According to ML-HSE06+SOC, the InxGa1−xAs (x = 0.6875)–Al0.4375Ga0.5625As0.25Sb0.75 heterointerface (substrate: AlAs0.75Sb0.25(001)) (remark: this method failed a lab check) has a band offset CBM(Al0.4375Ga0.5625As0.25Sb0.75) − CBM(In0.6875Ga0.3125As) of 0.97 eV.

According to ML-HSE06+SOC, the AlAs1−xPx (x = 0.8125)–GaAs heterointerface (substrate: GaP(001)) (remark: this method failed a lab check) has a band offset CBM(GaAs) − CBM(AlAs0.1875P0.8125) of 0.53 eV.

According to ML-HSE06+SOC, the In0.125Al0.625Ga0.25As0.25Sb0.75–GaAs heterointerface (substrate: AlSb(110)) (remark: this method failed a lab check) has a band offset CBM(GaAs) − CBM(In0.125Al0.625Ga0.25As0.25Sb0.75) of -1.21 eV.

At the ML-HSE06+SOC level, the AlxGa1−xSb (x = 0.5625)–GaP heterointerface (substrate: GaSb(001)) (remark: this method failed a lab check) shows a band offset CBM(GaP) − CBM(Al0.5625Ga0.4375Sb) of -0.99 eV.

At the ML-HSE06+SOC level, InAs0.3125P0.6875/Al0.1875Ga0.8125As on ZnS0.8125Te0.1875(001) (remark: this method failed a lab check) shows a band offset CBM(Al0.1875Ga0.8125As) − CBM(InAs0.3125P0.6875) of 0.55 eV.

At the ML-HSE06+SOC level, In0.6875Ga0.3125P/AlAs0.6875P0.3125 on In0.375Al0.625P(001) (remark: this method failed a lab check) shows a band offset CBM(AlAs0.6875P0.3125) − CBM(In0.6875Ga0.3125P) of 0.00 eV.

At the ML-HSE06+SOC level, the Ge–Si1−xGex (x = 0.46875) heterointerface (substrate: Si0.65625Ge0.34375(001)) (remark: this method failed a lab check) shows a band offset CBM(Si0.53125Ge0.46875) − CBM(Ge) of -0.23 eV.

At the ML-HSE06+SOC level, the AlxGa1−xAs (x = 0.25)–InxAl1−xAs (x = 0.4375) heterointerface (substrate: InP(001)) (remark: this method failed a lab check) shows a band offset CBM(In0.4375Al0.5625As) − CBM(Al0.25Ga0.75As) of 0.17 eV.

At the ML-HSE06+SOC level, the GaAs0.75P0.1875Sb0.0625–ZnS heterointerface (substrate: Si0.5Ge0.5(110)) (remark: this method failed a lab check) shows a band offset CBM(ZnS) − CBM(GaAs0.75P0.1875Sb0.0625) of -0.05 eV.

At the ML-HSE06+SOC level, the InxGa1−xP (x = 0.1875)–Al0.75Ga0.25As0.8125P0.1875 heterointerface (substrate: Zn0.4375Mg0.5625S0.6875Te0.3125(110)) (remark: this method failed a lab check) shows a band offset CBM(Al0.75Ga0.25As0.8125P0.1875) − CBM(In0.1875Ga0.8125P) of 0.21 eV.

According to ML-HSE06+SOC, the In0.5Ga0.5As0.5P0.5–InxGa1−xP (x = 0.4375) heterointerface (substrate: GaAs(001)) (remark: this method failed a lab check) has a band offset CBM(In0.4375Ga0.5625P) − CBM(In0.5Ga0.5As0.5P0.5) of 0.30 eV.

At the ML-HSE06+SOC level, GaSb/In0.375Al0.5Ga0.125As on GaAs(001) (remark: this method failed a lab check) shows a band offset CBM(In0.375Al0.5Ga0.125As) − CBM(GaSb) of -0.04 eV.

According to ML-HSE06+SOC, the GaAs1−xSbx (x = 0.8125)–InxAl1−xAs (x = 0.5625) heterointerface (substrate: In0.375Al0.625As(001)) (remark: this method failed a lab check) has a band offset CBM(In0.5625Al0.4375As) − CBM(GaAs0.1875Sb0.8125) of -0.32 eV.

According to ML-HSE06+SOC, Al0.5625Ga0.4375As0.5P0.5/Ge on GaAs(001) (remark: this method failed a lab check) has a band offset CBM(Ge) − CBM(Al0.5625Ga0.4375As0.5P0.5) of -0.01 eV.

According to ML-HSE06+SOC, the GaAs–Si1−xGex (x = 0.28125) heterointerface (substrate: Si(001)) (remark: this method failed a lab check) has a band offset CBM(Si0.71875Ge0.28125) − CBM(GaAs) of -0.29 eV.

According to ML-HSE06+SOC, the In0.1875Al0.125Ga0.6875As–AlP1−xSbx (x = 0.375) heterointerface (substrate: Si0.375Ge0.625(001)) (remark: this method failed a lab check) has a band offset CBM(AlP0.625Sb0.375) − CBM(In0.1875Al0.125Ga0.6875As) of -0.04 eV.

According to ML-HSE06+SOC, In0.1875Al0.8125As/CdS on Si(110) (remark: this method failed a lab check) has a band offset CBM(CdS) − CBM(In0.1875Al0.8125As) of -0.53 eV.

According to ML-HSE06+SOC, the GaAs1−xPx (x = 0.9375)–InAs1−xPx (x = 0.9375) heterointerface (substrate: GaAs(110)) (remark: this method failed a lab check) has a band offset CBM(InAs0.0625P0.9375) − CBM(GaAs0.0625P0.9375) of -0.26 eV.

At the ML-HSE06+SOC level, the InxGa1−xP (x = 0.5)–AlP heterointerface (substrate: Al0.5Ga0.5P(001)) (remark: this method failed a lab check) shows a band offset CBM(AlP) − CBM(In0.5Ga0.5P) of -0.43 eV.

According to ML-HSE06+SOC, In0.3125Ga0.6875As/CdSe on GaAs(110) (remark: this method failed a lab check) has a band offset CBM(CdSe) − CBM(In0.3125Ga0.6875As) of -0.31 eV.

At the ML-HSE06+SOC level, In0.5625Ga0.4375As0.5Sb0.5/Si on GaAs(001) (remark: this method failed a lab check) shows a band offset CBM(Si) − CBM(In0.5625Ga0.4375As0.5Sb0.5) of -0.36 eV.

According to ML-HSE06+SOC, the AlP–InxGa1−xAs (x = 0.25) heterointerface (substrate: In0.0625Al0.75Ga0.1875As(110)) (remark: this method failed a lab check) has a band offset CBM(In0.25Ga0.75As) − CBM(AlP) of -0.03 eV.

According to ML-HSE06+SOC, the InAs0.375P0.5625Sb0.0625–HgxMg1−xTe (x = 0.5625) heterointerface (substrate: InAs(110)) (remark: this method failed a lab check) has a band offset CBM(Hg0.5625Mg0.4375Te) − CBM(InAs0.375P0.5625Sb0.0625) of 0.70 eV.

According to ML-HSE06+SOC, the In0.25Ga0.75As0.625Sb0.375–In0.8125Al0.125Ga0.0625As heterointerface (substrate: GaSb(001)) (remark: this method failed a lab check) has a band offset CBM(In0.8125Al0.125Ga0.0625As) − CBM(In0.25Ga0.75As0.625Sb0.375) of -0.13 eV.

At the ML-HSE06+SOC level, the InxGa1−xAs (x = 0.4375)–ZnxMg1−xS (x = 0.0625) heterointerface (substrate: GaAs(001)) (remark: this method failed a lab check) shows a band offset CBM(Zn0.0625Mg0.9375S) − CBM(In0.4375Ga0.5625As) of 0.89 eV.

At the ML-HSE06+SOC level, the GaAs1−xPx (x = 0.4375)–Si1−xGex (x = 0.5625) heterointerface (substrate: GaAs(110)) (remark: this method failed a lab check) shows a band offset CBM(Si0.4375Ge0.5625) − CBM(GaAs0.5625P0.4375) of -0.27 eV.

According to ML-HSE06+SOC, the GaAs–In0.5625Ga0.4375As0.5625P0.4375 heterointerface (substrate: InP(110)) (remark: this method failed a lab check) has a band offset CBM(In0.5625Ga0.4375As0.5625P0.4375) − CBM(GaAs) of 0.09 eV.

At the ML-HSE06+SOC level, the InxAl1−xAs (x = 0.1875)–Hg0.375Zn0.5Cd0.125S heterointerface (substrate: GaAs(001)) (remark: this method failed a lab check) shows a band offset CBM(Hg0.375Zn0.5Cd0.125S) − CBM(In0.1875Al0.8125As) of -0.90 eV.

According to ML-HSE06+SOC, In0.125Al0.3125Ga0.5625As/Ge on Zn0.6875Cd0.3125Se(001) (remark: this method failed a lab check) has a band offset CBM(Ge) − CBM(In0.125Al0.3125Ga0.5625As) of -0.22 eV.

According to ML-HSE06+SOC, the InxGa1−xN (x = 0.1875)–In0.1875Al0.1875Ga0.625N heterointerface (substrate: GaN(0001)) (remark: this method failed a lab check) has a band offset CBM(In0.1875Al0.1875Ga0.625N) − CBM(In0.1875Ga0.8125N) of 0.23 eV.

According to ML-HSE06+SOC, In0.3125Ga0.6875As0.125P0.875/Al0.3125Ga0.6875As0.5P0.5 on GaAs(001) (remark: this method failed a lab check) has a band offset CBM(Al0.3125Ga0.6875As0.5P0.5) − CBM(In0.3125Ga0.6875As0.125P0.875) of 0.01 eV.

According to ML-HSE06+SOC, In0.3125Ga0.6875As0.1875P0.8125/Al0.875Ga0.125As0.9375P0.0625 on GaAs(001) (remark: this method failed a lab check) has a band offset CBM(Al0.875Ga0.125As0.9375P0.0625) − CBM(In0.3125Ga0.6875As0.1875P0.8125) of -0.01 eV.